Estimates for ideal, clean interfaces

- CuZn(110) on GaPO4(01−12) (berlinite structure): ML-estimated r2SCAN+rVV10 (remark: this method failed a lab check: a work of adhesion's change between two substrates) ideal work of separation 0.81 J m⁻²
- Pm-3m PrMg(111) on R-3c AlF3(0001): ML-estimated r2SCAN+rVV10 (remark: this method failed a lab check: work of separation) ideal work of separation 1.65 J m⁻²
- Fm-3m Pt(111) on P-421m BaS3(101): ML-estimated r2SCAN+rVV10 (remark: this method failed a lab check: work of separation) ideal work of separation 1.35 J m⁻²
- P21/c Ca3WO6(010) on Pnma CaZrO3(100): ML-estimated r2SCAN+rVV10 ideal work of separation 2.69 J m⁻²